Estimates, from a fitted model

# ML-estimated band gap [electron-volts]; ML-estimated formation enthalpy [eV atom⁻¹]; ML-estimated optical dielectric constant; ML-estimated static dielectric constant; ML-estimated characteristic Debye temperature [kelvins]
LaNb₀.₉₄Ta₀.₀₆O₄ | 4.30 -3.4 4.44 20.4 370
Al₀.₁₅Sn₀.₈₅O₂ | 4.11 -2.1 3.85 12.6 562
B1.8Al0.2S3 | 2.92 -0.58 4.78 6.2 319
F1 O1 Sm1 | 6.10 -4.2 3.41 13.1 395
Mg₀.₂₁Co₂.₇₉O₄ | 1.67 -1.4 6.8 11.5 559
Al2S0.18Se2.82 | 3.16 -1.2 5.1 8.7 262
NaAl₀.₄Tb₀.₆Se₂ | 2.73 -1.6 5.2 12.3 234
Bi₂Te₀.₀₇Se₂.₉₃ | 0.39 -0.28 22.6 99 177
C₁₂H₁₀Cl₂CdN₂ | 2.75 -0.03 3.13 4.72 231
MoHf₀.₆W₀.₄Se₄ (P6₃/mmc) | 1.14 -0.9 13.3 16.0 223
Zr₀.₄₃Ti₀.₅₇S₃ | 1.34 -1.4 8.3 12.4 319
Ir2 Si3 Te3 | 0.80 -0.48 14.5 18.6 299
K₀.₉Rb₀.₁Br | 7.04 -2.0 2.33 4.81 164
Mn₀.₀₉TePb₀.₉₁ | 0.40 -0.36 26.9 275 166
Bi1 N2 O1 Ta1 | 1.19 -1.0 11.6 243 335
Tl₀.₉In₀.₈₄Sn₀.₁₆Se₂ | 1.68 -0.55 8.1 27.7 149
Sb₃Se₂N₀.₉₄Br₀.₀₆O₁₁ | 3.78 -1.2 3.60 10.6 296
Na6CrF12 | 3.79 -2.8 1.97 5.7 350
NaAl0.97Fe0.03O2 | 5.25 -2.9 2.40 7.2 559
Cd₀.₆₉Zn₀.₃₁O | 2.63 -1.4 4.69 13.6 333
Cd1 K2 Se4 Si1 | 2.87 -1.0 4.76 8.7 187
F6 K2 Mg1 Zn1 | 9.00 -3.2 2.04 7.2 486
CrO₁.₂Br₁.₈ (R3̄) | 1.28 -1.3 5.3 6.5 211
CaNa2S4Sn | 3.01 -1.4 4.51 11.9 274